Predictions of a model fitted to DFT (not first-principles results)

V(110) on Nb-ended Nb2AlC(0001) (211 MAX structure) | ML-r²SCAN+rVV10 (remark: this method failed a lab check) | interface separation energy 5.08 J/m2
Au(001) in contact with pseudobrookite-structured Ta3N5(011) | ML-r²SCAN+rVV10 (remark: this method failed a lab check) | interface separation energy 1.12 J/m2